Approximate values from a learned model for real and hypothetical materials (not calculations).

## orthorhombic Sc<sub>3</sub>Fe<sub>2</sub>As<sub>3</sub> in No. 63
ML-DFT-r2SCAN results
relative change in magnetic moment per unit volumetric strain, (dM/M)/(dV/V): 1.08

## tetragonal BaIrSb<sub>3</sub> in No. 129
ML-DFT-r2SCAN results
imaginary part of the interband dielectric function at 5 eV: 8.33

## trigonal SrMgMnF<sub>6</sub> in No. 149
ML-r²SCAN+U and HSE06 results
index of refraction (n): 1.414

## trigonal CaAlSiH in No. 156
ML-r²SCAN + spin-orbit coupling results
valence-band spin-splitting coefficient α: 0.0863 eV Å

## tetragonal Hf<sub>2</sub>Mn<sub>3</sub>ZnC<sub>4</sub> in No. 127
ML-DFT-r2SCAN results
product of bulk resistivity and mean free path (ρ<sub>0λ</sub>) along the optimal axis: 23.4 ×10⁻¹⁶ Ω m²

## LaZn2GaSn in Imm2
ML-DFT-r2SCAN results
light transmittance τ<sub>v</sub> of a 10 nm layer: 18.0 %

## trigonal PbZnH<sub>6</sub>F<sub>12</sub> in No. 150
ML-r²SCAN+rVV10 results
effective mass of electrons in the (001) plane: 1.55 m_0

## Ba3Ga3Pd4Pt2 in P-1
ML-DFT-r2SCAN results
imaginary part of the interband dielectric function at 3 eV: 9.5

## Fe2TaIn in Fm-3m
ML-DFT-r2SCAN results
real part ε<sub>1</sub> of the complex permittivity for 633 nm light: 4.3

## tetragonal CsZr<sub>2</sub>As<sub>2</sub>O<sub>5</sub> in No. 115
ML-r²SCAN+rVV10 results
total magnetic moment per atom: 0.000 Bohr magnetons per atom

## orthorhombic Sn<sub>2</sub>LiPO<sub>4</sub> in No. 36
ML-DFT-r2SCAN results
maximum longitudinal piezoelectric voltage coefficient g<sub>33</sub>*: 147 mV m/N

## trigonal Rb<sub>2</sub>LiBiBr<sub>6</sub> in No. 164
ML-r²SCAN+rVV10 shifted to the HSE06 gap results
birefringence at a wavelength of 589 nm: 0.0234